Note: every value here is a machine-learned estimate of the named method's result; none was calculated or measured. Some random noise has been added.

For the TiN (001)/TiO2-terminated cubic perovskite-structured SrTiO3 (001) junction incorporating nitrogen impurities at 4.0e14 cm⁻² (remark: not checked against measurements), the relaxed separation work at the ML-predicted r2SCAN meta-GGA level of theory is 0.7 J m⁻².
Result for the interface between Au (111) and Ta-terminated ε-Fe2N-structured Ta2N (0001) containing 0.54 ML of fluorine (remark: this method has passed no lab check, and failed one on pairs that react), ML-predicted r2SCAN+rVV10 level, work of separation (relaxed, with the impurity staying on whichever surface gives the lower energy): about 1.4 J m⁻².
What does ML-predicted HSE06 hybrid DFT give for the association energy for neutral defects (energy released on pairing) of Sb on Te's site next to W on Zn's site in ZnTe (F-43m)? about 2.6 eV.
For reference, the ML-predicted HSE06 hybrid DFT binding energy (positive if they attract) (between neutral defects) for the Cr_Ge-Zr_i associate in α-Ge is 2.25 eV.
In this work, the binding energy of the complex (> 0 is attractive) for neutral pair from neutral constituents for the Hf_Ge–W_i pair in diamond-cubic Ge (Fd-3m) at the ML-predicted HSE06 hybrid DFT level is 1.7 eV.
